Machine-learning estimates for real and hypothetical materials:

With ML-r²SCAN with hybrid band edges, we obtain for the a-P0.7Ga0.3O2.2/4H-SiC heterojunction (remark: a learned potential made the glass; this method failed a lab check) a conduction-edge offset (P0.7Ga0.3O2.2 minus 4H-SiC) of 3.22 eV.